Surrogate-model predictions for real and hypothetical materials (not simulated directly)

K2HgSnTeSeS2 (space group P1) | ML-r2SCANh (remark: without LO-TO splitting) | highest-frequency Γ mode without LO–TO splitting 339 cm^-1
MoF$_{3}$ (molybdenum(III) fluoride) (space group Pna2$_{1}$) | ML-r2SCAN+U (remark: without LO-TO splitting) | highest-frequency Γ mode without LO–TO splitting 608 cm^-1
La4Y6Te5Se6S4 (space group P-1) | ML-DFT-r2SCAN (remark: without LO-TO splitting) | highest-frequency Γ mode without LO–TO splitting 286 cm^-1
Ba$_{2}$CaAl$_{2}$P$_{4}$ (space group C2/m) | ML-r2SCAN+rVV10 (remark: without LO-TO splitting) | highest-frequency Γ mode without LO–TO splitting 438 cm^-1
La$_{2}$NiMnO$_{6}$ (lanthanum nickel manganese oxide) (space group P6$_{3}$/m) | ML-r2SCAN+U (remark: without LO-TO splitting) | highest-frequency Γ mode without LO–TO splitting 674 cm^-1
FrZnF$_{3}$ (space group Pnma) | ML-r2SCAN+U (remark: without LO-TO splitting) | highest-frequency Γ mode without LO–TO splitting 453 cm^-1
Ca$_{10}$GaNi$_{7}$ (space group Fm$\bar{3}$m) | ML-DFT-r2SCAN (remark: without LO-TO splitting) | highest-frequency Γ mode without LO–TO splitting 246 cm^-1
TaO(SbO4) (space group P212121) | ML-DFT-r2SCAN (remark: without LO-TO splitting) | highest-frequency Γ mode without LO–TO splitting 974 cm^-1
Ca$_{7}$Ga$_{16}$HgO$_{32}$ (space group P1) | ML-DFT-r2SCAN (remark: without LO-TO splitting) | highest-frequency Γ mode without LO–TO splitting 767 cm^-1
SrRuI$_{6}$ (space group C2) | ML-DFT-r2SCAN (remark: without LO-TO splitting) | highest-frequency Γ mode without LO–TO splitting 193 cm^-1
ZrAl$_{3}$Ag$_{3}$S$_{7}$O$_{25}$ (space group C2/c) | ML-DFT-r2SCAN (remark: without LO-TO splitting) | highest-frequency Γ mode without LO–TO splitting 1256 cm^-1
CuSrPdO$_{3}$ (space group C2/m) | ML-DFT-r2SCAN (remark: without LO-TO splitting) | highest-frequency Γ mode without LO–TO splitting 633 cm^-1
Ca2ZnCrN4 (space group Pmn21) | ML-r2SCANh (remark: without LO-TO splitting) | highest-frequency Γ mode without LO–TO splitting 887 cm^-1
Zn$_{3}$Cr$_{6}$Se$_{4}$S$_{8}$ (space group Cmmm) | ML-DFT-r2SCAN (remark: without LO-TO splitting) | highest-frequency Γ mode without LO–TO splitting 372 cm^-1
PdO2 (space group R-3m) | ML-HSE06+D3 (remark: without LO-TO splitting) | highest-frequency Γ mode without LO–TO splitting 604 cm^-1
Sr2ZnSi2O7 (space group P-421m) | ML-r2SCAN+rVV10 (remark: without LO-TO splitting) | highest-frequency Γ mode without LO–TO splitting 1017 cm^-1